Crystal & Space group & Method & Predicted electronic band gap [eV] \\
\hline
LiY2AgO & P4/mmm & ML-HSE06 & 0.00 \\